Surrogate-model predictions

R-3 ZnTiO3(10-14) on I-42d SiO2(001); ML-r²SCAN+rVV10; interface separation energy: 2.32 J m-2
P63/mmc Re(10-10) on Pm-3m Ti3AlN(110); ML-r²SCAN+rVV10; interface separation energy: 4.63 J m-2
Pnma barium iodide (001) on an I-42d zinc cyanamide (100) substrate; ML-r²SCAN+rVV10; interface separation energy: 0.71 J m-2
ruthenium aluminide (110)/niobium monoxide (110) (niobium monoxide structure); ML-r²SCAN+rVV10 (remark: this method has passed no lab check, and failed one on pairs that react); work of interfacial separation per unit area: 3.44 J m-2
P4/mmm iron platinum (001) on a P42/mnm ruthenium dioxide (110) substrate; ML-r²SCAN+rVV10; interface separation energy: 3.33 J m-2
Im-3m W(111) on P63mc Ru7B3(0001); ML-r²SCAN+rVV10; interface separation energy: 5.43 J m-2
Fm-3m titanium nitride (100) on a Fm-3m hafnium oxide (111) substrate; ML-r²SCAN+rVV10 (remark: this method failed a lab check: work of separation); interface separation energy: 1.54 J m-2
P63/mcm Mn5Ge3(10-10) on a R-3c gallium fluoride (01-12) substrate; ML-r²SCAN+rVV10 (remark: this method failed a lab check: work of separation); interface separation energy: 0.82 J m-2